Compound  Method  Remark  Electron barrier [eV]
cubic Au(100) contact on hexagonal SrIn₂P₂(0001)  ML-r2SCAN+rVV10 with HSE06 band edges  this method failed a lab check  0.97
P4/mmm NbIr(101) on F-43m AlP(110)  ML-r2SCAN+rVV10 with HSE06 band edges  this method failed a lab check  0.60
cubic LaH₂(110) contact on trigonal SnSe₂(0001)  ML-r2SCAN+rVV10 with HSE06 band edges  this method failed a lab check  0.12
tetragonal Mo₃B₂(201) contact on cubic RuGe(100)  ML-r2SCAN+rVV10 with HSE06 band edges  this method failed a lab check  0.34
tetragonal Ti₅Te₄(110) contact on triclinic Mg₂V₂O₇(001)  ML-r2SCAN+rVV10 with HSE06 band edges  this method failed a lab check  0.42
cubic Cu(111) contact on tetragonal CdSnP₂(100)  ML-r2SCAN+rVV10 with HSE06 band edges  this method failed a lab check  0.48
cubic HfW₂(110) contact on tetragonal CuBS₂(101)  ML-r2SCAN+rVV10 with HSE06 band edges  this method failed a lab check  1.38
P63/mmc Lu(0001) on Fm-3m NaBr(100)  ML-r2SCAN+rVV10 with HSE06 band edges  this method failed a lab check  0.52
cubic MgAu(111) contact on hexagonal WSe₂(0001)  ML-r2SCAN+rVV10 with HSE06 band edges  this method failed a lab check  0.41
P6/mmm TaB2(10-12) on I-42d CaGeN2(110)  ML-r2SCAN+rVV10 with HSE06 band edges  this method failed a lab check  1.82
rhombohedral SrSn₂As₂(0001) contact on rhombohedral Sb₂TeSe₂(0001), fit 2  ML-r2SCAN+rVV10 with HSE06 band edges  this method failed a lab check  -0.34
trigonal PtSe₂(0001) contact on tetragonal MgSb₂O₆(100)  ML-r2SCAN+rVV10 with HSE06 band edges  this method failed a lab check  -0.08